We used a machine-learned model to estimate what the named method would give for every value below; these are not calculations or measurements. Some random noise has been added.

The work of separation obtained with surrogate DFT (r2SCAN) for PdCoO2(01-12) (delafossite structure) covered first with 0.58 ML of N and then with Ru(0001) (remark: not checked against measurements) is about 1.33 J m⁻².
At the surrogate r²SCAN+rVV10 level, the relaxed work of adhesion for an overlayer of Os(0001) on TiSi2(010) (C54 structure) with O at a coverage of 1/2 ML at the buried interface (remark: this method has passed no lab check, and failed one on pairs that react) is 2.1 J m⁻².
Note that the surrogate r²SCAN+rVV10 relaxed separation work for the In(101)/ZrO2(001) (baddeleyite structure) stack with 4.5 atoms/nm² of B between the layers (remark: this method failed a lab check: a work of adhesion's change between two substrates) is about 0.5 J m⁻².
For a film of Ru(0001) on ZrO2(-111) (baddeleyite structure) with 13.5 atoms/nm² of N at the interface (remark: this method failed a lab check: a work of adhesion's change between two substrates), surrogate r²SCAN+rVV10 gives the work of separation (relaxed, with the impurity staying on whichever surface gives the lower energy) as 0.31 J m⁻².
For the Ta(110)/HfC(001) (rock salt structure) boundary decorated with 11.2 atoms/nm² of O (remark: not checked against measurements), we find the surrogate DFT (r2SCAN) work of separation (relaxed, with the impurity staying on whichever surface gives the lower energy) to be 0.95 J m⁻².
According to surrogate r²SCAN+rVV10, the relaxed work of separation (impurity left on the energetically preferred surface) for an overlayer of Fe(110) on Al-terminated LiAlO2(101) (γ-LiAlO2 structure) with 12.0 atoms/nm² of S at the buried interface (remark: this method failed a lab check: a work of adhesion's change between two substrates) equals 0.3 J m⁻².
Within surrogate DFT (r2SCAN), the interfacial work of separation (both surfaces relaxed, impurity retained by the one that binds it more strongly) for MgO(110) (rock salt structure) covered first with O at 0.60 monolayer coverage and then with Rh(111) (remark: not checked against measurements) comes to 1.29 J m⁻².
In the case of Ag(111) bonded to B-terminated VB2(0001) (aluminium diboride structure) with 11.1 atoms/nm² of B in between (remark: not checked against measurements), the work of separation after relaxation from surrogate DFT (r2SCAN) is 1.5 J m⁻².
At the surrogate DFT (r2SCAN) level, the work of separation for La(001) on GaN(11-20) (wurtzite structure) with N at a coverage of 1/3 ML trapped beneath the film (remark: not checked against measurements) is 2.52 J m⁻².
